Estimates for ideal, clean interfaces

1. Pm-3m NbIr3(110) on I4/mmm In(001): ML-predicted r²SCAN+rVV10 separation work 3.68 J/m2
2. P63/mmc Re(0001) on Fm-3m LaMg3(100): ML-predicted r²SCAN+rVV10 separation work 2.77 J/m2
3. NiSi2 (111) [Fm-3m]/CuAl2 (110) [I4/mcm] interface: ML-predicted r²SCAN+rVV10 separation work 2 J/m2
4. Pmc21 AlGaN2(010) [wurtzite (10-10)] on P63/mmc K3Bi(0001): ML-predicted r²SCAN+rVV10 separation work 1.1 J/m2
5. PtSn (10-10) [P63/mmc]/Cr3C2 (001) [Pnma] interface: ML-predicted r²SCAN+rVV10 separation work 2.65 J/m2
6. I4/mmm TiGa3(112) on P63mc GaN(11-20): ML-predicted r²SCAN+rVV10 (remark: this method failed a lab check: work of separation) separation work 2.39 J/m2
7. Ta2B (001) [I4/mcm]/SnF4 (001) [I4/mmm] interface: ML-predicted r²SCAN+rVV10 (remark: this method failed a lab check: work of separation) separation work 3.25 J/m2
8. Mg2NF (001) [I41/amd]/YSF (0001) [P63/mmc] interface: ML-predicted r²SCAN+rVV10 separation work 1.1 J/m2
9. P63/mmc C(0001) on Fm-3m InTe(111): ML-predicted r²SCAN+rVV10 separation work 0.3 J/m2
10. Ti (0001) [P63/mmc]/NbAs (101) [I41md] interface: ML-predicted r²SCAN+rVV10 separation work 4.06 J/m2
11. NbO (110) (niobium monoxide structure)/Au (001) interface: ML-predicted r²SCAN+rVV10 (remark: this method has passed no lab check, and failed one on pairs that react) ideal work of separation (W_sep) 2.6 J/m2
12. R-3m LiCoO2(0001) on Fm-3m RbF(100): ML-predicted r²SCAN+rVV10 separation work 0.82 J/m2